Learned estimates of DFT results for possibly hypothetical materials (not calculations):

We ran ML-r²SCAN on SnFeSc₂ (P4/mmm) and found that its transport spin polarisation is 39 %. We ran ML-r2SCAN+U on Zn₂BaF₆ (P-31m) and found that its longitudinal elastic wave velocity (vl) is 4.66 km/s. We ran ML-r²SCAN on neutral V_Ge in Li₂YGe₂ (Im-3) (Ge-rich) and found that its formation energy before relaxation is 2.06 eV. When CuPt₅Ge (Pm) is calculated with ML-r²SCAN, the imaginary part of the dielectric constant due to interband transitions at 2 eV is 21.0.